Estimates, from a fitted model

Columns: ML-estimated volume per atom [Å³]; ML-estimated Debye temperature θ_D [kelvins]; ML-estimated formation enthalpy [eV atom⁻¹]
Cu$_2$BaAsH$_7$O$_9$, 10.2, 364, -1.34
Ti$_3$Pr$_2$CuO$_{10}$, 11.8, 493, -3.20
InZn(OsO4)2, 11.3, 428, -1.36
GaBa$_3$Te$_4$Cl, 35, 165, -1.71
ZnRbO$_2$, 16.9, 283, -1.49
Al$_5$Ti$_2$AgO$_{12}$, 10.4, 654, -3.15
KTmHgTe3, 33, 137, -1.04
ZrNaKGe$_3$H$_4$O$_{11}$, 12.8, 378, -2.02